Machine-learning estimates, not calculations

| compound | space group | system | functional | result |
|---|---|---|---|---|
| zinc-blende ZnS | - | one Li atom in place of a host Zn atom and the N-on-S substitution on neighbouring sites | surrogate HSE06 | fixed-charge binding energy (q = 0) 1.05 eV |
| diamond | - | C_i defect adjacent to Y occupying one C site | ML-estimated HSE06 | binding energy, neutral complex from neutral partners 3.99 eV |
| α-Al2O3 | R-3c | C on Al's site next to interstitial Al | surrogate HSE06 | binding energy (positive if they attract) (Fermi level at the conduction band's bottom) 6.24 eV |
| zinc-blende GaAs | - | single Be atom replacing Ga immediately neighbouring Li substituting for Ga | ML-estimated HSE06 | binding energy associated with Be_Ga(-1) + Li_Ga(-2) → Be_Ga–Li_Ga(-3) -0.61 eV |
| cuprite (Cu2O) | - | single F atom replacing O adjacent to a single Cu vacancy | estimated HSE06 | binding energy (positive if they attract) (Fermi level at the conduction band's bottom) -0.36 eV |
| cubic BN | - | Li_B substitution next to an iron atom at an interstitial site | estimated HSE06 | fixed-charge binding energy for Li_B(-2) + Fe_i(+1) → Li_B–Fe_i(-1) 2.53 eV |
| wurtzite AlN | P63mc | 1NN complex of La occupying one Al site with one Zr atom in place of a host Al atom | ML-HSE06 | binding energy (positive if they attract) (La_Al(0) + Zr_Al(+1) → La_Al–Zr_Al(+1)) 0.13 eV |
| zinc-blende AlAs | F-43m | Cl_i-Co_i complex | estimated HSE06 | binding energy (positive if they attract) (Cl_i(+1) + Co_i(+1) → Cl_i–Co_i(+2)) -0.02 eV |